Estimated by a model fitted to DFT

[estimated HSE06] wurtzite AlN, Mo at an Al site paired with a S_N substitution (remark: shallow levels aren't counted): transition level below conduction band (+3/+2) = 4.47 eV
[ML-HSE06] litharge-type SnO, nearest-neighbor pair of Te substituting for O and As replacing an O atom (remark: shallow levels aren't counted): E(+2/+1) − E_VBM = 0.1 eV
[estimated HSE06] diamond-cubic Ge [Fd-3m], Al_Ge-Na_i pair: binding energy for all-neutral constituents = 1.13 eV
[ML-estimated HSE06] 4H-SiC, nearest-neighbor pair of interstitial Cr and Bi in place of one C atom: pair binding energy (Bi_C(+1) + Cr_i(+1) → Bi_C–Cr_i(+2)) = -0.1 eV
[ML-estimated HSE06] monoclinic HfO2, nearest-neighbor pair of an O interstitial and an extra, interstitial K atom: binding energy (positive if they attract) (K_i(+1) + O_i(0) → K_i–O_i(+1)) = 0.29 eV
[estimated r2SCAN] GaAs, +2 state of diffusing C interstitials, zinc-blende: activation energy for migration = 0.98 eV
[estimated HSE06] wurtzite GaN [P63mc], F occupying one N site and Nb occupying one Ga site side by side: binding energy of the complex formed via F_N(0) + Nb_Ga(0) → F_N–Nb_Ga(0) = 0.91 eV
[surrogate HSE06] α-Al2O3, Mo at an Al site next to interstitial Cu: binding energy (attraction positive) for Mo_Al(-2) + Cu_i(-1) → Mo_Al–Cu_i(-3) = 1.25 eV
[ML-predicted HSE06] bixbyite In2O3, substitutional Sb on the In site paired with Mg on the In sublattice at nearest-neighbour distance: complex binding energy with E_F at mid-gap = 0.85 eV
[estimated r²SCAN] C [Fd-3m], vanadium migration by the interstitial mechanism, diamond-cubic, charge +2: migration barrier = 2.45 eV
[ML-HSE06] CuAu-type InGaAs2, Ge occupying one Ga site in the first coordination shell of an empty In lattice site, an ordered alloy (remark: shallow levels aren't counted): E(0/-1) − E_VBM = 0.2 eV
[ML-estimated HSE06] Si (silicon), complex formed by interstitial vanadium and interstitial Na: complex binding energy ((Na_i-vanadium_i)[0] from Na_i[+] + vanadium_i[0] + e⁻, energy cost of separating the pair) = 0.57 eV
[ML-HSE06] HfZrO4 [Pc], nearest-neighbor pair of a nitrogen interstitial and copper substituting for hafnium, an ordered alloy: binding energy (positive if they attract) (Cu_Hf(-1) + N_i(+2) → Cu_Hf–N_i(+1)) = 2.17 eV
[surrogate HSE06] wurtzite ZnO, As_Zn-F_O pair (remark: shallow levels aren't counted): +4/+2 thermodynamic level (from VBM) = 0.66 eV
[ML-predicted HSE06] tetragonal SrTiO3, Ge_Sr-La_Sr pair: equilibrium binding energy at the conduction band's bottom = 0.03 eV
[ML-estimated HSE06] rhombohedral LiTaO3, Co interstitial with charge +1: migration barrier = 1.36 eV
[surrogate HSE06] β-Ga2O3, Ba on Ga's site next to Na on Ga's site (remark: shallow levels aren't counted): ε(0/-1) − E_V = 1.52 eV
[ML-estimated HSE06] cuprite Cu2O, single F interstitial and the C_O substitutional defect side by side (remark: shallow levels aren't counted): location of ε(+1/0) above the valence band edge = 0.56 eV
[ML-predicted HSE06] beta-Si3N4 [P63/m], N at a site normally held by Si paired with As occupying one Si site at nearest-neighbour distance (remark: shallow levels aren't counted): transition level above valence band (0/-1) = 3.15 eV
[ML-estimated HSE06] cubic BN, complex of Fe at a B site and a Sb_B substitution: energy gain upon Fe_B(0) + Sb_B(+1) → Fe_B–Sb_B(+1) = 1.62 eV
[ML-HSE06] wurtzite BeO, complex of Ga at an O site and W replacing a Be atom: binding energy (positive if they attract) (Ga_O(+3) + W_Be(+3) → Ga_O–W_Be(+6)) = -2.69 eV
[ML-predicted HSE06] bixbyite Y2O3, F-on-O substitution directly beside the Sc_Y substitutional defect (remark: shallow levels aren't counted): position of the 0/-1 level above the VBM = 5.16 eV
[surrogate HSE06] zircon, ZrSiO4, interstitial Zr paired with a vacant O site at nearest-neighbour distance (remark: shallow levels aren't counted): position of the +2/+1 level above the VBM = 4.49 eV
[ML-predicted HSE06] zinc-blende ZnSe, Li on Zn's site next to Ta on Zn's site: neutral-state association energy = 2.68 eV